| Formula | Functional | Remark | Result |
|---|---|---|---|
| 75HfO2-25Sc2O3 glass (mol%) | ML-r2SCAN+rVV10 | a learned potential made the glass | formation energy per atom -3.77 eV atom⁻¹ |
| SrxPb1−xZrO3 (x = 0.5)/Ba0.5Pb0.5Sn0.5Ti0.5O3, strained to LaGaO3 (001) | an ML model of a dielectric-dependent hybrid+SOC | this method failed a lab check | conduction-band offset (Ba0.5Pb0.5Sn0.5Ti0.5O3 minus Sr0.5Pb0.5ZrO3) -0.67 eV |